Estimates, from a fitted model

compound | ML-estimated volume per atom [Å³]
Ba4La3Br2 | 44.2
AgPtAsS2 | 18.92
RbHf2VF11 | 15.28
AsIOF8 | 15.13
Ag0.3Na0.7ZnB3O6 | 10.42
Pr23Er6 | 33.3
Ba2Mg2Ge | 32.5
Li2AgN | 12.57
gold(I) oxide | 17.88
RbDy2Cu0.96Tl0.04Se4 | 26.1
Tb3Mg6Ag2Bi3O20 | 12.03
Ca17MnSi12 | 25.8
Sm0.5La0.5CoAsO | 16.83
CuVF6 | 12.64
SC3H4N4O2 | 10.60
GdLi(WSe4)2 | 24.7